Surrogate-model predictions

ML-predicted r2SCAN+rVV10 gives I4/m Nb₅Se₄(100) on top of P6₃/mcm Zr₅Ge₃(101̄0) a work of separation of 1.6 J/m².